Machine-learning estimates, not calculations

ML-r2SCAN+rVV10 predicts that MgWO4(110) (P2/c) on a ScBO3(10-14) (R-3c) substrate has an interface separation energy of 1.8 J m⁻².
ML-r2SCAN+rVV10 gives V(110)/Sr-terminated SrHfO3(101) (remark: this method failed a lab check: a work of adhesion's change between two substrates) a work of interfacial separation per unit area of 1.73 J m⁻².
ML-r2SCAN+rVV10 predicts that I4/mmm La2O2Te(101) on P63mc CdS(10-10) has an interface separation energy of 0.86 J m⁻².
ML-r2SCAN+rVV10 gives Mg3Sb2(0001) (P-3m1) on a Ge2As2Te5(0001) (P-3m1) substrate an interface separation energy of 0.42 J m⁻².
ML-r2SCAN+rVV10 predicts that Ca3WO6(10-1) (P21/c) on an YScO3(001) (Pnma) substrate has an interface separation energy of 2.98 J m⁻².
ML-r2SCAN+rVV10 predicts that WN(10-10) (P-6m2) on a SnO2(100) (P42/mnm) substrate (remark: this method failed a lab check: work of separation) has an interface separation energy of 0.6 J m⁻².
ML-r2SCAN+rVV10 gives V3Sb(100) (Pm-3n) on a Sr2Si(100) (Pnma) substrate (remark: this method failed a lab check: work of separation) an interface separation energy of 1.64 J m⁻².
ML-r2SCAN+rVV10 predicts that LaCu2(10-10) (P6/mmm) on a MgF2(100) (P42/mnm) substrate (remark: this method failed a lab check: work of separation) has an interface separation energy of 0.53 J m⁻².
ML-r2SCAN+rVV10 predicts that YAg(110) (Pm-3m) on a MoO2(100) (P42/mnm) substrate has an interface separation energy of 2.77 J m⁻².
ML-r2SCAN+rVV10 gives YGe(001) (Cmcm) on a TiSi2(001) (Cmcm) substrate an interface separation energy of 1.9 J m⁻².
ML-r2SCAN+rVV10 predicts that I4/mmm Gd2BiO2(103) on Fm-3m Au(100) has an interface separation energy of 1.45 J m⁻².
ML-r2SCAN+rVV10 gives NbTe4(100) (P4/mcc) on an YZn(110) (Pm-3m) substrate an interface separation energy of 1.82 J m⁻².
ML-r2SCAN+rVV10 predicts that Cu3Au(110) (Pm-3m) on a ZnPtF6(01-12) (R-3) substrate (remark: this method failed a lab check: work of separation) has an interface separation energy of 1.14 J m⁻².
ML-r2SCAN+rVV10 predicts that Pt(001)/Mo-terminated MoB2(0001) (remark: this method has passed no lab check, and failed one on pairs that react) has a work of interfacial separation per unit area of 5.94 J m⁻².
ML-r2SCAN+rVV10 gives RuO2(110) (P42/mnm) on a MgPSe3(0001) (R-3) substrate (remark: this method failed a lab check: work of separation) an interface separation energy of 0.45 J m⁻².
ML-r2SCAN+rVV10 gives Ca(001)/W2C(101) (remark: this method has passed no lab check, and failed one on pairs that react) a work of interfacial separation per unit area of 2.34 J m⁻².
ML-r2SCAN+rVV10 gives Fddd BaAu2P4(001) on R-3m RbTmO2(10-11) an interface separation energy of 0.61 J m⁻².
ML-r2SCAN+rVV10 predicts that ThOSe(001) (P4/nmm) on a CuInO2(11-20) (R-3m) substrate has an interface separation energy of 0.6 J m⁻².
ML-r2SCAN+rVV10 gives Im-3m Mo(110) on R-3 Ba2BiSbO6(0001) (remark: this method failed a lab check: work of separation) an interface separation energy of 1.37 J m⁻².
ML-r2SCAN+rVV10 predicts that Pd2Si(11-21) (P-62m) on a LaPt2(111) (Fd-3m) substrate has an interface separation energy of 3.05 J m⁻².
ML-r2SCAN+rVV10 gives Au(111)/Li2CO3(001) (remark: this method failed a lab check: a work of adhesion's change between two substrates) a work of interfacial separation per unit area of 0.44 J m⁻².
ML-r2SCAN+rVV10 gives Co2FeGa(100) (Fm-3m) on a PtCoO2(0001) (R-3m) substrate an interface separation energy of 5.83 J m⁻².
ML-r2SCAN+rVV10 predicts that Cu2CdGeTe4(001) (I-42m) on a CsBr(110) (Pm-3m) substrate has an interface separation energy of 0.35 J m⁻².
ML-r2SCAN+rVV10 gives CuCl(110) (F-43m) on a Bi2TeO6(010) (Cmce) substrate an interface separation energy of 0.26 J m⁻².